# Properties predicted by machine learning

[ML-r2SCAN meta-GGA] Li4 O5 W1 [C2/m]: density = 5.41 g/cm3
[ML-r2SCAN+rVV10, against HSE06's band edges] Cd1 Cu2 S1 Si1 Te3 [Cm], Niᵢ defect: ionization energy of the deepest defect level, measured from the nearer band edge = 0.427 eV
[ML-r2SCAN meta-GGA] HfRuIrAl [F-43m], at 300 K: ω at 50% κph accumulation = 81.8 cm-1
[ML-r2SCAN+U] Mn2 O4 Zr1 [Amm2]: pressure coefficient of the band gap dE_g/dP = -19 meV/GPa